To the reader: each result here is what a machine-learned model estimates the named functional would give, not a calculation or measurement. Some random noise has been added.

Next is the (Sc_i–Pt_Y) defect complex in C-type Y2O3, where surrogate DFT-HSE06 puts the complex binding energy (neutral defects, positive = bound) at 5.1 eV.
Based on surrogate DFT-HSE06, the E$_b$ (neutral defects, energy cost of separating the pair) for a Pd–Co defect pair ($\mathrm{Pd_{La}}$–$\mathrm{Co_{i}}$) in rhombohedral perovskite LaAlO$_3$ is estimated at about 2.69 eV.
We consider the Ni(W)–Moᵢ complex in 2H-WSe₂, for which the surrogate DFT-HSE06 binding energy (positive if they attract) (between neutral defects) is 3.4 eV.
Going by surrogate DFT-HSE06, the binding energy (positive if they attract) (between neutral defects) for an interstitial Au atom adjacent to an interstitial Nb atom in alpha-Al2O3 should be about 3.20 eV.
In the surrogate DFT-HSE06 description of a nearest-neighbor Zn_C–In_C pair in C (Fd-3m), the E_bind (neutral pair from neutral constituents, positive means attraction) is 3.0 eV.
We consider monolayer MoS<sub>2</sub> containing Na at a site normally held by Mo and a single W adatom as nearest neighbours, for which the surrogate DFT-HSE06 binding energy (cost of moving the two defects far apart, all species neutral) is about 7.0 eV.
Note that the surrogate DFT-HSE06 binding energy E$_b$ (energy released on pairing) for neutral defects for Ni on Hf's site next to interstitial C in HfSiO4 (I41/amd) is 4.76 eV.
For reference, the surrogate DFT-HSE06 binding energy (positive if they attract) (between neutral defects) for interstitial Au next to interstitial Fe in cubic BAs (F-43m) is 0.94 eV.
We report the surrogate DFT-HSE06 E_bind for neutral defects (> 0 is attractive) for the Bi_In–Zr_i center in ZB indium phosphide as 0.74 eV.
According to surrogate DFT-HSE06, the E_bind (neutral defects, positive if bound) for the (V(Zn) + Ba(Zn)) complex in cubic zinc sulfide equals 1.3 eV.
In the surrogate DFT-HSE06 description of the O-Y pair (O_Se–Y_Zn) in zinc selenide ZnSe, the binding energy E_b (positive = bound) for neutral defects is 1.4 eV.
According to surrogate DFT-HSE06, the binding energy of the complex for neutral pair from neutral constituents (isolated defects minus complex) for a germanium–sodium defect pair (Ge_Zr–Naᵢ) in zircon-type ZrSiO₄ equals 1.80 eV.
For the Al–Cu complex (Alᵢ–Cuᵢ) in ZnSe, surrogate DFT-HSE06 gives the binding energy (positive if they attract) (between neutral defects) as 0.7 eV.
According to surrogate DFT-HSE06, the binding energy (positive if they attract) (between neutral defects) for interstitial Au next to interstitial B in 4H-SiC (P63mc) equals 2.6 eV.
